Machine-learning estimates, not calculations

ML-HSE06 predicts that the Ca_Al–Ti_Al pair in rhombohedral perovskite lanthanum aluminum oxide has a binding energy (positive if they attract) (between neutral defects) of 3.75 eV.

surrogate HSE06 predicts that Mg on Ti's site next to Zn on Ti's site in rutile TiO2 (P42/mnm) has a binding energy (positive if they attract) (Fermi level at the host's own trapped hole's level) of 0.57 eV.

ML-estimated HSE06 gives the I_Te–In_Cd pair in zinc blende cadmium(II) telluride (F-43m) a binding energy (positive if they attract) (I_Te(+1) + In_Cd(+1) + 2 e⁻ → I_Te–In_Cd(0)) of -0.05 eV.

ML-HSE06 predicts that the S_C–Naᵢ pair in 4H-carborundum has a binding energy (positive if they attract) (Fermi level at the conduction band's bottom) of 0.46 eV.

ML-HSE06 gives the Mo_In–Nᵢ pair in bixbyite indium sesquioxide a binding energy (positive if they attract) (Mo_In(+2) + N_i(0) → Mo_In–N_i(+2)) of 1.64 eV.

ML-HSE06 predicts that Fe on Ga's site next to Ta on Ga's site in wurtzite GaN (P63mc) has a binding energy (positive if they attract) (Fe_Ga(0) + Ta_Ga(+2) → Fe_Ga–Ta_Ga(+2)) of 0.11 eV.

ML-estimated HSE06 gives the Sb_Sr–Naᵢ pair in antiferrodistortive strontium titanium oxide a binding energy (positive if they attract) (Fermi level at the conduction band's bottom) of 0.26 eV.

ML-HSE06 gives the F_O–Feᵢ pair in monoclinic gallia a binding energy (positive if they attract) (F_O(+1) + Fe_i(0) → F_O–Fe_i(+1)) of 0.15 eV.

ML-HSE06 gives the Beᵢ–Coᵢ pair in sinoite (disilicon dinitride oxide) a binding energy (positive if they attract) (Be_i(+2) + Co_i(+2) → Be_i–Co_i(+4)) of -2.05 eV.

ML-HSE06 predicts that Ti on In's site next to W on Ga's site in InGaZnO4 (P2/m) (an ordered alloy) has a binding energy (positive if they attract) (between neutral defects) of -0.21 eV.

ML-HSE06 gives the B_Si–Liᵢ pair in β-trisilicon tetranitride (P6₃/m) a binding energy (positive if they attract) (B_Si(0) + Li_i(+1) → B_Si–Li_i(+1)) of 0.47 eV.

surrogate HSE06 gives the V_O–Znᵢ pair in wurtzite zinc(II) oxide a binding energy (positive if they attract) (Fermi level at mid-gap) of 0.13 eV.

estimated HSE06 predicts that the B_Be–Ti_Be pair in wurtzite beryllia (P6₃mc) has a binding energy (positive if they attract) (B_Be(+1) + Ti_Be(+2) → B_Be–Ti_Be(+3)) of -1.26 eV.

ML-predicted HSE06 predicts that the Al_Si–Liᵢ pair in α-quartz silicon dioxide has a binding energy (positive if they attract) (Al_Si(-1) + Li_i(+1) → Al_Si–Li_i(0)) of 1.28 eV.

ML-estimated HSE06 predicts that Si on Zn's site next to interstitial K in zinc-blende ZnS (F-43m) has a binding energy (positive if they attract) (Si_Zn(+2) + K_i(+1) → Si_Zn–K_i(+3)) of -0.74 eV.

surrogate HSE06 predicts that the V_O–Naᵢ pair in α-aluminium oxide (R-3c) has a binding energy (positive if they attract) (Fermi level at the valence band's top) of -0.45 eV.

ML-estimated HSE06 predicts that Ag on Hf's site next to Mg on Hf's site in HfO2 (Pca21) has a binding energy (positive if they attract) (Ag_Hf(-1) + Mg_Hf(0) → Ag_Hf–Mg_Hf(-1)) of 1.3 eV.

ML-predicted HSE06 predicts that the C_Hf–Fe_Hf pair in hafnium orthosilicate (I4₁/amd) has a binding energy (positive if they attract) (C_Hf(0) + Fe_Hf(+1) → C_Hf–Fe_Hf(+1)) of 0.62 eV.

ML-estimated HSE06 gives the La_Sc–V_O pair in cubic scandium(III) oxide (Ia-3) a binding energy (positive if they attract) (La_Sc(0) + v_O(+2) → La_Sc–v_O(+2)) of 0.34 eV.

ML-predicted HSE06 predicts that the La_Mg–Niᵢ pair in rock salt magnesia has a binding energy (positive if they attract) (Fermi level at mid-gap) of -0.43 eV.

estimated HSE06 predicts that the Si_Sn–V_Sn pair in tetragonal rutile stannic oxide has a binding energy (positive if they attract) (Si_Sn(+1) + v_Sn(0) + h⁺ → Si_Sn–v_Sn(+2)) of 1.55 eV.

ML-predicted HSE06 predicts that the S_N–Coᵢ pair in c-boron nitride has a binding energy (positive if they attract) (between neutral defects) of 1.9 eV.

surrogate HSE06 gives the Al_Ge–Hᵢ pair in zinc blende Si₀.₅Ge₀.₅ (F-43m) (ordered alloy) a binding energy (positive if they attract) (between neutral defects) of 1.59 eV.

estimated HSE06 gives Nb on In's site next to a vacancy of In in zinc-blende InP (F-43m) a binding energy (positive if they attract) (Nb_In(+2) + v_In(-1) → Nb_In–v_In(+1)) of 1 eV.